## monoclinic TeAt in C2/m, migration of the Te vacancy, path: the easiest
ML-r2SCAN on a learned potential's paths results
activation energy for migration: 0.70 eV

## Pt3Ni2S8 in P-3m1, Pt migration by the vacancy mechanism, charge: 2, path: the easiest
ML-r2SCAN+rVV10 on a learned potential's paths results
activation energy for migration: 1.90 eV

## monoclinic Ga₃InN₄ in Cm, Ga diffusing interstitially, ion charge: 3, path: the easiest
ML-r2SCAN on a learned potential's paths results
activation energy for migration: 0.83 eV

## monoclinic MgB₂O₄ in C2/c, O diffusing interstitially, ion charge: -2, path: the easiest
ML-HSE06 on a learned potential's paths results
activation energy for migration: 0.52 eV

## orthorhombic Ca₅Ge₂N₆ in Pbam, migration of the Ca vacancy, ion charge: 2, path: the easiest
ML-HSE06 on a learned potential's paths results
activation energy for migration: 0.72 eV

## PtAg in P-6m2, Pt migration by the interstitial mechanism, path: the easiest
ML-r2SCAN on a learned potential's paths results
activation energy for migration: 0.73 eV

## trigonal Ni₂K₁₄O₉ in P3̄, K diffusing interstitially, ion charge: 1, path: the easiest
ML-HSE06 on a learned potential's paths results
activation energy for migration: 0.47 eV

## monoclinic MoAc₂O₆ in P2₁/c, migration of the Ac vacancy, ion charge: 3, path: the easiest
ML-HSE06 on a learned potential's paths results
activation energy for migration: 1.42 eV